Estimates, from a fitted model

# ML-estimated lattice component of the thermal conductivity [W/(m K)]; ML-estimated average atomic volume [Å³/atom]; ML-estimated coefficient of thermal conductivity [W/(m K)]
SnSbO3 is 4.44 16.5 4.17
ZnScPb is 4.02 21 17.1
ErNb6Ge6 is 6.8 17.3 8.6
SbPS₃ is 1.22 25 1.34
TiTeS (P-3m1) is 3.65 23 4.37
Nb₃Bi₂Te₅ is 2.14 27 2.19
ErPdSb is 4.98 23 2.68
SnW₃ is 12.5 16.5 31.5
Bi₄In₂Se₁₀Sr is 0.56 28 0.499
Cs₀.₅Pb₀.₅Te₀.₄₅Se₀.₃₅S₀.₂ (Fm3̄m) is 0.415 37 0.354
Rb₂NaAsS₄ is 0.58 29 0.87
Ba₀.₉₂Fe₄Sb₉.₀₃As₃.₀₁ (Im3̄) is 2.12 22 1.97
Cu₀.₉₂Ag₀.₀₈InTe₂ is 3.19 30 2.95
Ba₅Fe₂Sb₆ is 0.90 35 0.88
B₀.₃O₀.₇ is 6.7 12.4 6.6
Al₁.₉₄Fe₀.₀₆O₃ is 17.6 8.9 16.3
Pt₀.₉Ir₀.₁Sb₂ is 4.79 22 4.34
Gd₀.₈₉Fe₁.₂Rh₂.₈Sb₁₂.₀₂ is 1.67 23 1.60
NiAu₂S₅ is 4.19 18.9 3.13
Ce₀.₈₆₄₅La₀.₀₄₅₅Fe₄Sb₁₁.₉₇ is 1.52 22 1.93
Ba₀.₆₆Sr₁.₃₄La₂CoTe₂O₁₂ is 2.52 13.4 1.85
Pt₀.₉₉Rh₀.₀₁As₂ is 19.0 17.7 14.8
Rb₆AlGa₂Sb₃As₂ is 0.72 35 0.79
SnBi₄S₇ is 0.97 25 0.77
EuCd₂Bi₂ is 1.30 31 1.64
CrAg0.9Cu0.1Se2 is 0.50 21 0.488
Ce₂NiS₄ is 2.16 21 1.47
RuGe₀.₁₁Sb₂Te₀.₈₉ is 1.31 24 2.05
Nd0.91Ni4Sb11.92P0.05 is 1.72 23 9.7
Tl₄Ta₅ is 3.75 21 8.9
Cu₀.₄₃Ag₀.₅₇InTe₂ is 1.89 31 1.73
Ba₂Co₁₂P₇ (P6̄) is 5.3 13.4 2.84